A fitted model's guesses for materials that may not exist (not simulated directly)

ML-DFT-r2SCAN predicts that Y₃MnSe₅S₄ (P6₃mc) has a rigidity modulus of 15.3 GPa.
ML-r²SCAN+D3 predicts that Se$_{62}$Ga$_{23}$Si$_{8}$Ge$_{7}$ glass (remark: a learned potential made the glass) has a per-atom formation energy of -0.46 eV atom⁻¹.